Machine-learning estimates, not calculations

compound	space group	system	method	remark	result
m-zirconia	-	Ga_O-Mo_Zr associate	ML-estimated hybrid DFT (HSE06)	shallow levels aren't counted	transition level ε(0/+) measured from the VBM 3.13 eV
rhombohedral lanthanum aluminate	No. 167	V_Al-Na_i associate	ML-hybrid DFT (HSE06)	shallow levels aren't counted	transition level ε(0/+) measured from the VBM 0.88 eV
α-quartz silica	No. 154	Ga_O-P_Si associate	ML-hybrid DFT (HSE06)	shallow levels aren't counted	transition level ε(3+/4+) measured from the VBM 0.77 eV
sinoite (disilicon dinitride oxide)	-	F_O-Mn_i associate	ML-hybrid DFT (HSE06)	shallow levels aren't counted	transition level ε(0/+) measured from the VBM 3.14 eV
beta-silicon nitride	-	Ca_Si-C_i associate	surrogate hybrid DFT (HSE06)	shallow levels aren't counted	transition level ε(2-/-) measured from the VBM 3.48 eV
diamond cubic Si	Fd-3m	interstitial Cu next to interstitial Cu	estimated hybrid DFT (HSE06)	shallow levels aren't counted	transition level ε(+/2+) measured from the VBM 0.55 eV
rock-salt magnesium oxide	-	Y_Mg-K_i associate	surrogate hybrid DFT (HSE06)	shallow levels aren't counted	transition level ε(0/+) measured from the VBM 6.18 eV
zinc-blende SiGe	F-43m	As on Si's site next to F on Si's site, an ordered alloy	ML-hybrid DFT (HSE06)	shallow levels aren't counted	transition level ε(+/2+) measured from the VBM 0.43 eV
anatase (titanium dioxide)	-	As_O-Hf_Ti associate	surrogate hybrid DFT (HSE06)	shallow levels aren't counted	transition level ε(+/2+) measured from the VBM 2.44 eV
alpha-alumina	-	Mn_i-N_i associate	ML-hybrid DFT (HSE06)	shallow levels aren't counted	transition level ε(3+/4+) measured from the VBM 1 eV
cubic indium oxide	-	Li_In-Y_In associate	surrogate hybrid DFT (HSE06)	shallow levels aren't counted	transition level ε(0/+) measured from the VBM 0.67 eV
h-BN	P63/mmc	C on N's site next to F on N's site	estimated hybrid DFT (HSE06)	shallow levels aren't counted	transition level ε(0/+) measured from the VBM 3.62 eV
B4 zinc oxide	-	Na_Zn-Ta_Zn associate	surrogate hybrid DFT (HSE06)	shallow levels aren't counted	transition level ε(+/2+) measured from the VBM 2.17 eV
hexagonal lanthanum oxide	No. 164	Hf_La-W_La associate	ML-hybrid DFT (HSE06)	shallow levels aren't counted	transition level ε(0/+) measured from the VBM 4.36 eV
4H-silicon carbide	-	As_C-Si_C associate	ML-predicted hybrid DFT (HSE06)	shallow levels aren't counted	transition level ε(+/2+) measured from the VBM 0.18 eV
HZO	No. 7	Be_Hf-Ta_Hf associate, atomically ordered alloy	ML-estimated hybrid DFT (HSE06)	shallow levels aren't counted	transition level ε(0/+) measured from the VBM 1.12 eV
wurtzite GaN	P63mc	La on Ga's site next to Mn on Ga's site	estimated hybrid DFT (HSE06)	shallow levels aren't counted	transition level ε(-/0) measured from the VBM 1.84 eV
beta-gallium oxide	No. 12	In_Ga-Cu_i associate	surrogate hybrid DFT (HSE06)	shallow levels aren't counted	transition level ε(+/2+) measured from the VBM 1.87 eV
cubic diamond (carbon)	-	In_C-P_C associate	ML-hybrid DFT (HSE06)	shallow levels aren't counted	transition level ε(+/2+) measured from the VBM 0.28 eV
hexagonal germanium dioxide	-	As_Ge-K_Ge associate	ML-hybrid DFT (HSE06)	shallow levels aren't counted	transition level ε(+/2+) measured from the VBM 0.92 eV
m-hafnium oxide	-	K_Hf-V_O associate	ML-hybrid DFT (HSE06)	shallow levels aren't counted	transition level ε(-/+) measured from the VBM 1.31 eV